Estimates from a network trained on simulations for known or invented materials:

- Hg₅AgIn₂ (I4/mmm): ML-DFT-r2SCAN plasmonic FOM (−Re ε/Im ε) at 633 nm 1.5
- AgSc6Ga2 (Immm): ML-DFT-r2SCAN plasmonic FOM (−Re ε/Im ε) at 633 nm 0.2
- BaScAu4Sn2 (R-3m): ML-DFT-r2SCAN plasmonic FOM (−Re ε/Im ε) at 633 nm 0.5
- ScCr₃Al₂ (P6₃/mmc): ML-DFT-r2SCAN plasmonic FOM (−Re ε/Im ε) at 633 nm 0.0
- La3IrSn2Zn3 (P-62m): ML-DFT-r2SCAN plasmonic FOM (−Re ε/Im ε) at 633 nm 0.0
- CuC₆Ga₂ (Immm): ML-DFT-r2SCAN plasmonic FOM (−Re ε/Im ε) at 633 nm 0.2
- Pd2GaSn3 (R-3m): ML-DFT-r2SCAN plasmonic FOM (−Re ε/Im ε) at 633 nm 0.5
- ordered VMg₀.₂Zn₀.₈ (P4/nmm): ML-DFT-r2SCAN plasmonic FOM (−Re ε/Im ε) at 633 nm 0.0